Neural-network predictions for known or invented materials (not simulated directly):

crystal & space group & system & theory & remark & result \\
\hline
rubidium sodium yttrium bromide (Rb2NaYBr6) & P21/c & - & ML-r²SCAN+rVV10 & - & electron band mass 5.4 mₑ \\
P213 PdGa(100) on P3121 Te(10-10) & - & - & ML-r²SCAN+rVV10 & this method failed a lab check & ideal work of separation (W_sep) 0.99 J m-2 \\
rhombohedral RhF3(01-12)/tetragonal InGaSb2(100) [zincblende (110)] & - & - & ML-r²SCAN+rVV10 & this method failed a lab check & ideal work of separation (W_sep) 1.71 J m-2 \\
Dy3ScZn2Ge4 & I4/mmm & - & ML-HSE06 & 4f levels left out & estimated band-gap energy 0.00 eV \\
Sr2GaAsSe5 & Cmc21 & - & ML-r²SCAN+rVV10 & - & valence-band hole effective mass 0.71 mₑ \\
barium carbide (Ba2C) & P-31m & (0001) slab & an ML model of the study of adsorption in HSE06+D4 (starting from r²SCAN's structures) & - & H adsorption energy (HSE06+D4) -0.73 eV \\
K2Cr2HAsO10 & P3221 & - & ML-r²SCAN & - & electron band mass 10.4 mₑ \\
amorphous Hf55Fe30Y15 oxide & - & - & ML-r²SCAN with HSE06's shift & a learned potential made the glass; this method failed a lab check & estimated optical band gap (Tauc) 4.36 eV \\
Rh(111)/B-terminated MgB2(0001) & - & - & ML-r²SCAN+rVV10 & this method failed a lab check & separation work 5.37 J m-2 \\
a-Sn27Se73 (at.%) & - & - & ML-r²SCAN+rVV10 & a learned potential made the glass & E 19.4 GPa \\
cubic LaCd(100)/tetragonal Ba2OTe(001) & - & - & ML-r²SCAN+rVV10 & this method failed a lab check & ideal work of separation (W_sep) 0.61 J m-2 \\
BaBiIO6 & P312 & - & ML-r²SCAN & - & electronic dielectric constant 3.79 \\
Pb(001) on BaO(110) (rock salt structure) & - & - & ML-r²SCAN+rVV10 with HSE06 band edges & - & electron injection barrier 0.59 eV \\
KNb0.75Sb0.25O3/YLuO3 on Sr0.5Pb0.5HfO3(001) & - & - & an ML model of a dielectric-dependent hybrid + spin-orbit coupling & this method failed a lab check & valence-band edge of KNb0.75Sb0.25O3 above that of YLuO3 -0.27 eV \\
Zr2Ni deposited on diamond(001) & - & - & ML-r²SCAN with HSE06 band edges & this method failed a lab check & electron injection barrier 4.04 eV \\
Ag2(SeO3)2(SeO4) & Cmc21 & interstitial oxygen (O_i) & ML-HSE06 & further charges may be stable & (+/0) level relative to the valence band maximum 1.20 eV \\
barium gold arsenide (BaAuAs8) & C222 & (010) slab & ML-RPBE & - & RPBE adsorption energy of H 0.00 eV \\
InSn(BF4)F2 & C2 & - & ML-r²SCAN+rVV10 & - & valence-band hole effective mass 2.06 mₑ \\
C2H6O6Zn & P21/c & - & ML-r²SCAN & - & ε(0) 5.10 \\
As2OSe2 & P1 & at 300 K & ML-r²SCAN+rVV10 & - & phonon thermal conductivity of the isotopically pure crystal 1.22 W/m-K \\
MgGa2O4 & R-3m & (10-11) surface & ML-r²SCAN & - & VBM depth below vacuum 6.27 eV \\
FeTeHf2Se6 & Pmn21 & at 300 K & ML-r²SCAN+U & - & phonon thermal conductivity of the isotopically pure crystal 2.12 W/m-K \\
a-(HfO2)0.765(In2O3)0.136(Ga2O3)0.099 & - & - & ML-r²SCAN+rVV10 & a learned potential made the glass & mass per unit volume 8.32 g cm⁻³ \\
Ca2Bi5SiB2 & P4/mbm & - & ML-r²SCAN & - & electron-phonon resistivity at 300 K 67 μΩ·cm \\
YMnCo4 intermetallic & I-4m2 & - & ML-r²SCAN & - & K0 129 GPa \\
monoclinic Ca3V2O8(100) covered by hexagonal PtSn(10-10) & - & - & ML-r²SCAN+rVV10 with HSE06 band edges & this method failed a lab check & electron injection barrier 0.81 eV \\
CSb2O5 & Cccm & - & ML-r²SCAN & - & ε(0) 26.7 \\
lanthanum tantalum iridium nitride (La3Ta8Ir4N6) & I4/mmm & - & ML-r²SCAN & - & αV/3 at room temperature 6.2 10⁻⁶/K \\
Na4Lu3VH8C4O20 & P21/c & - & ML-r²SCAN & - & ε(0) 7.8 \\
Sc2Ni2In intermetallic & P4/mbm & - & ML-r²SCAN & without LO-TO splitting & top zone-centre optical mode 243 cm^-1 \\
La2Pd5Sn2 intermetallic & P4/mmm & - & ML-r²SCAN & - & electron-phonon resistivity at 300 K 34.2 μΩ·cm \\
CsInSb3Ge & P1 & - & ML-r²SCAN+rVV10 & - & shear modulus of elasticity 10.0 GPa \\